Output of a DFT surrogate for known or invented materials (not calculations):

With ML-DFT (r2SCAN), we obtain for Ho2Cu5Ge3 (Ibam) a reflectance (550 nm) of 45.1 %.
Calculations on SrRh3P2 (C2/m) with ML-DFT (r2SCAN) yield a reflectance (550 nm) of 52.0 %.
Calculations on Sr2MgRh4Sb3 (P-4m2) with ML-DFT (r2SCAN) yield a reflectance (550 nm) of 51.4 %.
Calculations on Cu3Bi4 (C2/m) with ML-DFT (r2SCAN) yield a reflectance (550 nm) of 74.0 %.
Calculations on Cu6Ag9Ge2BiAu9 (P4/mmm) with ML-DFT (r2SCAN) yield a reflectance (550 nm) of 68.3 %.
Calculations on Ta3Sc (Cmcm) with ML-DFT (r2SCAN) yield a reflectance (550 nm) of 50.4 %.
Calculations on Ag2GeAsSe4 (P1) with ML-DFT (r2SCAN) yield a reflectance (550 nm) of 42.0 %.
With ML-DFT (r2SCAN), we obtain for BIr2C2 (I4/mmm) a reflectance (550 nm) of 48.4 %.
With ML-DFT (r2SCAN), we obtain for Ba3Ag9In2 (Immm) a reflectance (550 nm) of 65.4 %.
With ML-DFT (r2SCAN), we obtain for Ni5BaSb (P4/mmm) a reflectance (550 nm) of 54.7 %.
Calculations on CuInNbTe2Se (Cmcm) with ML-r2SCAN+rVV10 yield a reflectance (550 nm) of 44.4 %.
Calculations on Ca5LuGe3 (Imm2) with ML-DFT (r2SCAN) yield a reflectance (550 nm) of 46.4 %.
Calculations on SrLa3Ir (Imma) with ML-DFT (r2SCAN) yield a reflectance (550 nm) of 52.7 %.
Calculations on Hf4WAl2Si (I4/mcm) with ML-DFT (r2SCAN) yield a reflectance (550 nm) of 50.3 %.
With ML-DFT (r2SCAN), we obtain for Hf2CrIr (F-43m) a reflectance (550 nm) of 52.0 %.
Calculations on MgNi2Ga3 (Cmcm) with ML-DFT (r2SCAN) yield a reflectance (550 nm) of 50.7 %.
Calculations on Pd2AgSn4 (R-3m) with ML-DFT (r2SCAN) yield a reflectance (550 nm) of 67.6 %.
Calculations on Zr3VCr4 (R-3m) with ML-DFT (r2SCAN) yield a reflectance (550 nm) of 52.6 %.
With ML-DFT (r2SCAN), we obtain for Sr3In9Sn2 (Immm) a reflectance (550 nm) of 65.6 %.
With ML-DFT (r2SCAN), we obtain for Ba2In2Cu3NiAu11 (Cmm2) a reflectance (550 nm) of 59.8 %.
Calculations on CaPdIr2 (P4/mmm) with ML-DFT (r2SCAN) yield a reflectance (550 nm) of 68.7 %.
Calculations on La3NiGa3Sn2 (P-62m) with ML-DFT (r2SCAN) yield a reflectance (550 nm) of 54.7 %.
Calculations on Sr3Mg8V4In8Ag (Cm) with ML-DFT (r2SCAN) yield a reflectance (550 nm) of 57.0 %.
With ML-DFT (r2SCAN), we obtain for CaPdAuSi2 (I-4m2) a reflectance (550 nm) of 49.1 %.